Values estimated by a neural network for possibly hypothetical materials.

1. Sc5Zn10SnRu [R3m]: ML-r²SCAN elastic constant C44 53.6 GPa
2. tetragonal TbMnNiP₂ [I4̄m2]: ML-r²SCAN elastic constant C44 81.6 GPa
3. rhombohedral Mn₃Pd₂Al₇ [R3̄m]: ML-r²SCAN elastic constant C44 68.8 GPa
4. monoclinic NaTi₁₈In₈Cu₃Ir₁₅ [Pm]: ML-r²SCAN elastic constant C44 61.2 GPa
5. rhombohedral BaTa₁₀Mo₇Ir₂ [R3m]: ML-r²SCAN elastic constant C44 58.9 GPa
6. Sr10InBi3C4N7 [P-43m]: ML-r²SCAN elastic constant C44 21.3 GPa
7. monoclinic C₄H₁₀Cu₂Br₂As₂ [C2/c]: ML-r2SCAN+rVV10 elastic constant C44 8.5 GPa
8. tetragonal CaNiPN [P4/nmm]: ML-r²SCAN elastic constant C44 79.9 GPa
9. monoclinic Ba₂Mg₂(PO₄)₂(TeO₃) [P2₁/c]: ML-r²SCAN elastic constant C44 35.3 GPa
10. monoclinic Zn₃Cu₄Sn [C2/m]: ML-r²SCAN elastic constant C44 45.1 GPa
11. rhombohedral TlPaF₆ [R3̄m]: ML-r2SCAN+U elastic constant C44 11.8 GPa
12. ScPd6Ge5 [Cmmm]: ML-r²SCAN elastic constant C44 37.5 GPa